SrHf0.75Ti0.25O3/K0.5Ag0.5SbO3 on SrTiO3(001) by an ML model of a dielectric-dependent hybrid + spin-orbit coupling (remark: this method failed a lab check) → hole barrier from the first layer into the second -0.67 eV
KxNa1−xNbO3 (x = 0.5)/BaxCa1−xHfO3 (x = 0.5) heterojunction grown on GdScO3(001) by an ML model of a dielectric-dependent hybrid + spin-orbit coupling (remark: this method failed a lab check) → hole barrier from the first layer into the second 0.40 eV
SrxPb1−xHfO3 (x = 0.5)/bismuth scandate heterojunction grown on Ca0.5Pb0.5HfO3(001) by an ML model of a dielectric-dependent hybrid + spin-orbit coupling (remark: this method failed a lab check) → hole barrier from the first layer into the second 0.01 eV
LaAlxSc1−xO3 (x = 0.25)/calcium stannate heterojunction grown on Ca0.5Pb0.5Zr0.5Ge0.5O3(001) by an ML model of a dielectric-dependent hybrid + spin-orbit coupling (remark: this method failed a lab check) → hole barrier from the first layer into the second 0.87 eV
β-Al0.75In0.5Ga0.75O3/β-AlGaO3 heterojunction grown on β-Al1.25Ga0.75O3(−201) by an ML model of a dielectric-dependent hybrid + spin-orbit coupling (remark: this method failed a lab check) → hole barrier from the first layer into the second 0.58 eV
β-Al0.75Ga1.25O3/β-Al0.25In0.25Ga1.5O3 on β-AlGaO3(010) by an ML model of a dielectric-dependent hybrid + spin-orbit coupling (remark: this method failed a lab check) → hole barrier from the first layer into the second -0.04 eV
β-Al0.75In0.5Ga0.75O3/β-(InxGa1−x)2O3 (x = 0.25) heterojunction grown on β-Ga2O3(−201) by an ML model of a dielectric-dependent hybrid + spin-orbit coupling (remark: this method failed a lab check) → hole barrier from the first layer into the second -0.04 eV
strontium germanate/sodium tantalate heterojunction grown on AgTaO3(001) by an ML model of a dielectric-dependent hybrid + spin-orbit coupling (remark: this method failed a lab check) → hole barrier from the first layer into the second 0.47 eV